Within ML-r2SCAN+rVV10, a (10-10)-oriented surface of NiW$_3$ (space group P6/m, #175) is found to have a surface formation energy of 3.48 J m-2.
The (201) surface of SrMg2Ni5B2As (space group Cmm2) was studied in ML-BEEF-vdW, on RPBE's structures, where its BEEF-vdW-computed energy of adsorption for CO equals -1.67 eV.
a ZrSi2-type HfGe$_2$(021) contact to orthorhombic Pb$_3$O$_4$(110) was studied in ML-r2SCAN+rVV10 with HSE06 band edges (remark: this method failed a lab check), where its electron injection barrier equals 0.18 eV.
cesium selenite (Cs$_2$SeO$_3$) (space group P-1, #2) was studied in ML-r2SCAN meta-GGA, where its compression modulus equals 20.9 GPa.
A (1 0 1)-oriented surface of CuMg$_3$O$_4$ (space group Pmn2$_1$, #31) was studied in ML-r2SCAN+rVV10, where its ionization potential equals 4.58 eV.
Within ML-r2SCAN meta-GGA, Sc6SeO12 (space group R-3) (at 300 K) is found to have an isotope-pure lattice thermal conductivity (LTC) of 7.1 W/mK.
Within ML-r2SCAN, from the Fermi surface, Ca$_2$Se$_{32}$Ta$_{15}$ (space group R-3, #148) is found to have an average Drude plasma frequency of 1.36 eV.
HoMoO4At (space group C2/m) was studied in ML-r2SCAN meta-GGA, where its shear modulus equals 23.2 GPa.